Surrogate-model predictions

4H-SiC, complex of a substitutional Pt impurity at the C site and a substitutional Be impurity at the Si site / ML-HSE (remark: shallow levels aren't counted) / transition level below conduction band (-1/-2): 0.48 eV
HfO2 in Pca21, interstitial Fe next to interstitial H / ML-estimated HSE / binding energy (positive if they attract) (Fe_i(-2) + H_i(-1) → Fe_i–H_i(-3)): 0.31 eV